{"formula": "amorphous Fe49Zr34W17", "xc": "ML-r2SCAN meta-GGA", "remark": "a learned potential made the glass", "formation energy [eV/atom]": 0.2}
{"formula": "a-Si0.54Al0.35Sr0.11O1.72", "xc": "an ML model of a learned potential", "density [g/cm³]": 2.6}
{"formula": "TaGe2/GaN(0001) interface", "xc": "ML-r2SCAN with HSE06 band edges", "remark": "this method failed a lab check", "electron barrier [eV]": 1.2}
{"formula": "Ba6GaN5", "sg": "#193", "case": "antisite Ba on the Ga sublattice, in the growth that favours it most", "xc": "ML-r2SCAN with HSE06 band edges", "remark": "further charges may be stable", "formation energy with Fermi level in mid gap [eV]": 2.8}
{"formula": "amorphous As34Ge43Te23", "xc": "ML-r2SCAN with HSE06's shift", "remark": "a learned potential made the glass; this method failed a lab check", "estimated Tauc gap [eV]": 0.4}
{"formula": "TcBrF2", "sg": "#141", "xc": "ML-r2SCAN+U", "shear modulus [GPa]": 17}
{"formula": "Ce2N2F", "sg": "#139", "xc": "ML-r2SCAN meta-GGA", "phonon-limited resistivity at 300 K [μΩ cm]": 86}
{"formula": "Sr2PtGe", "sg": "Cmcm", "xc": "ML-r2SCAN+rVV10", "bulk modulus [GPa]": 48}
{"formula": "amorphous hafnium oxynitride (HfO1.634N0.244)", "xc": "ML-r2SCAN+rVV10", "remark": "a learned potential made the glass", "formation energy [eV/atom]": -3.4}
{"formula": "Zn4GeB2PtO11", "sg": "#12", "xc": "ML-r2SCAN meta-GGA", "mean electron mass [m_e]": 1.6}
{"formula": "Ba4SbSe2", "sg": "#141", "xc": "ML-r2SCAN+rVV10", "plasma frequency [eV]": 1.1}
{"formula": "Ba3Te2O9", "sg": "P63/mmc", "case": "Nb on Te's site", "xc": "an ML model of the study of a defect (r2SCAN, against HSE06's band edges, with one trapped carrier's self-interaction removed)", "remark": "further charges may be stable", "defect's formation energy in mid-gap, under the growth that favours it [eV]": 1.4}
{"formula": "AlPtCd", "sg": "#44", "case": "(110) face", "xc": "ML-r2SCAN meta-GGA", "surface energy [J/m2]": 1.0}
{"formula": "RuB2(001)/AlGaN2(010) [wurtzite (10-10)], fit 4", "xc": "ML-r2SCAN+rVV10 with HSE06 band edges", "remark": "this method failed a lab check", "electron barrier [eV]": 2.1}
{"formula": "amorphous Ba50Mg29Ti21 oxide", "xc": "ML-r2SCAN+rVV10", "remark": "a learned potential made the glass", "Young's modulus [GPa]": 57}
{"formula": "K2Ta3F9", "sg": "C2/m", "case": "(001) surface", "xc": "ML-r2SCAN meta-GGA", "ionization energy [eV]": 3.9}
{"formula": "Ba2SrF6", "sg": "#164", "xc": "ML-r2SCAN meta-GGA", "shear modulus [GPa]": 30}
{"formula": "crystalline Zr3Mg/amorphous HfO2, interfacial oxygen 2 nm⁻²", "xc": "ML-r2SCAN meta-GGA", "remark": "a learned potential made the glass; this method failed a lab check", "effective work function [eV]": 3.5}
{"formula": "LiBO2", "sg": "#198", "case": "(100) face", "xc": "ML-r2SCAN meta-GGA", "surface energy [J/m2]": 0.5}
{"formula": "Y5Te6", "sg": "Immm", "xc": "ML-r2SCAN, quasi-harmonic to first order", "mean linear thermal expansion at 300 K by r2SCAN [10⁻⁶/K]": 12}
{"formula": "Ca2GeO4", "sg": "#139", "case": "C substituting for O", "xc": "ML-HSE06 hybrid DFT", "remark": "further charges may be stable", "transition level above valence band (+1/0) [eV]": 2.6}
{"formula": "MoPd4", "sg": "I4/m", "xc": "ML-r2SCAN meta-GGA", "phonon-limited resistivity at 300 K [μΩ cm]": 30}
{"formula": "Lu(NO3)(OH)2", "sg": "#130", "case": "(100) face, from the bulk band edges", "xc": "ML-HSE06 hybrid DFT", "ionization energy [eV]": 8.7}
{"formula": "Zr6Al3VAu3", "sg": "#215", "case": "V/Au site exchange, charge: 0", "xc": "ML-r2SCAN meta-GGA", "energy to exchange two nearby atoms [eV]": 0.6}